Surrogate-model predictions

Within ML-predicted r2SCAN+rVV10, I4/mcm Ta<sub>2</sub>B(101)/Pm-3m VRh<sub>3</sub>(100) is found to have a work of separation of 5.07 J/m².
Within ML-predicted r2SCAN+rVV10, P4/nmm Ta<sub>2</sub>Se(001)/R-3m Y<sub>2</sub>C(10-14) is found to have a work of separation of 1.26 J/m².
I4/mmm Ca<sub>4</sub>P<sub>2</sub>O(001)/P4<sub>2</sub>/mnm FeGa<sub>3</sub>(001) was studied in ML-predicted r2SCAN+rVV10, where its work of separation equals 1.52 J/m².
Im-3m K(100) on P63/mmc NiAs(10-11) was studied in ML-predicted r2SCAN+rVV10, where its work of separation equals 1.16 J/m².
Within ML-predicted r2SCAN+rVV10, Cmcm CaAg(001)/Fddd TiSi<sub>2</sub>(111) is found to have a work of separation of 1.91 J/m².
P6<sub>3</sub>/mcm Y<sub>5</sub>Si<sub>3</sub>(10-10)/I4/mmm In(101) was studied in ML-predicted r2SCAN+rVV10, where its work of separation equals 2.17 J/m².
Within ML-predicted r2SCAN+rVV10, Im-3m Ir<sub>3</sub>Ge<sub>7</sub>(110)/C2/m BaBiO<sub>3</sub>(111) (remark: this method failed a lab check: work of separation) is found to have a work of separation of 2.14 J/m².
Within ML-predicted r2SCAN+rVV10, F-43m CdTe(110)/F-43m CuCl(110) is found to have a work of separation of 0.2 J/m².
Within ML-predicted r2SCAN+rVV10, the interface between Na(110) and AlF<sub>3</sub>(10−10) (remark: this method failed a lab check: a work of adhesion's change between two substrates) is found to have a work of separation of 0.84 J/m².
Within ML-predicted r2SCAN+rVV10, P4<sub>2</sub>/mnm CoGa<sub>3</sub>(111)/P6<sub>3</sub>mc BeO(10-10) (remark: this method failed a lab check: work of separation) is found to have a work of separation of 0.73 J/m².
Cmcm NbB(010)/Pm-3n Nb<sub>3</sub>Sn(100) was studied in ML-predicted r2SCAN+rVV10, where its work of separation equals 4.3 J/m².
Within ML-predicted r2SCAN+rVV10, R-3m NiCl2(0001) on I-42d CuInSe2(101) is found to have a work of separation of 0.21 J/m².
Within ML-predicted r2SCAN+rVV10, Cmcm HfGe<sub>2</sub>(021)/Fm-3m Pd(110) is found to have a work of separation of 3.97 J/m².
Pnnm Zr<sub>2</sub>Se(110)/F-43m CuI(110) was studied in ML-predicted r2SCAN+rVV10 (remark: this method failed a lab check: work of separation), where its work of separation equals 1.62 J/m².
Fm-3m NbN(100)/P4/mmm PdHg(101) was studied in ML-predicted r2SCAN+rVV10, where its work of separation equals 1.71 J/m².
P-4m2 AlGaAs2(100) [zincblende (110)] on Fm-3m NiO(100) was studied in ML-predicted r2SCAN+rVV10, where its work of separation equals 0.93 J/m².